Compound  Symmetry  Case  Theory  Remark  Result
Li2NiH6  Fm-3m  (110) face  ML-r²SCAN  -  γ_surf 0.32 J m-2
NaInSe2 (10-14)/SrCuAs (10-12) junction  -  -  ML-r²SCAN+rVV10 with HSE06 band edges  -  ΔEv (NaInSe2 relative to SrCuAs) -2.09 eV
Sc(BH4)3  Fm-3c  -  ML-r²SCAN  -  predicted band gap Eg 3.97 eV
Na2ZnIn  Pn-3  -  ML-r²SCAN  -  resistivity ρ at 300 K 43.6 μΩ-cm
GaSiSe  P63mc  single Se ↔ Si site swap, charge: 0  ML-r²SCAN+rVV10  -  E_f (close antisite pair) 1.75 eV
GaAs/GaAs0.4375P0.5625 on ZnSe(001)  -  -  ML-HSE06+SOC  this method failed a lab check  ΔEv (GaAs relative to GaAs0.4375P0.5625) 0.17 eV
SrMnZnGe2  I-4m2  -  ML-r²SCAN  -  predicted band gap Eg 0.00 eV
La2GeWO8  I-4  -  ML-r²SCAN  -  ΔHf -2.95 eV/atom
Co6Si2B  Amm2  (001) face  ML-r²SCAN  -  γ_surf 2.17 J m-2
Ti6AlFeO12  P-1  -  ML-r²SCAN+U and HSE06  -  static dielectric constant ε0 17.2
CaCe3Se4  Cmmm  -  ML-r²SCAN+rVV10  -  shear elastic modulus 37.3 GPa
monolayer α-In2Se3 (tetrahedral In down) on Al(100)  -  -  ML-r²SCAN+rVV10 with HSE06 band edges  this method failed a lab check  n-type Schottky barrier 0.33 eV